# Predictions of a model fitted to DFT (not first-principles results)

Calculations on a (110) slab of AlZnCu6 [Fm-3m] with ML-r²SCAN yield a surface energy of 1.7 J/m².

Calculations on a (0001) slab of AlFeCaGe2 [R3m] with ML-r²SCAN yield a surface energy of 1.0 J/m².

With ML-PBEsol, we obtain for the (10-10) surface of Hf5Ge3 [P63/mcm] a surface energy of 2.1 J/m².

With ML-r²SCAN, we obtain for the (010) surface of Mn4AsP3 [Pmm2] a surface energy of 1.1 J/m².

Calculations on the (001) surface of Ca2TiO4 [I-42d] with ML-r²SCAN yield a surface energy of 1.0 J/m².

With ML-r²SCAN, we obtain for a (10-12) slab of Cr5Hf5C6N6 [P-62m] a surface energy of 2.4 J/m².

With ML-r²SCAN, we obtain for a (001) slab of Ni5Mn4 [P4/mmm] a surface energy of 2.2 J/m².

With ML-r²SCAN, we obtain for a (0001) slab of Se3Ni [R-3m] a surface energy of 0.1 J/m².

With ML-r²SCAN, we obtain for a (10-1) slab of Ta8Co7GdO32 [Pm] a surface energy of 1.3 J/m².

With ML-r²SCAN, we obtain for a (001) slab of GePo2O6 [P2_1/c] a surface energy of 0.7 J/m².

With ML-r²SCAN, we obtain for a (110) slab of Ir2RuO7 [C222_1] a surface energy of 1.4 J/m².

Calculations on the (101) surface of Ca4ReN5 [I4] with ML-r²SCAN yield a surface energy of 1.0 J/m².

Calculations on a (114) slab of Y10F12 [I4_1/a] with ML-r2SCAN+rVV10 yield a surface energy of 0.7 J/m².

Calculations on the (100) surface of AgAlO2 [Pna21] with ML-r²SCAN yield a surface energy of 1.2 J/m².

Calculations on a (100) slab of Ir3La6Te [P2_1/m] with ML-r2SCAN+rVV10 yield a surface energy of 0.7 J/m².

Calculations on the (100) surface of Ba4GaO3 [Pm-3m] with ML-r2SCAN+rVV10 yield a surface energy of 0.5 J/m².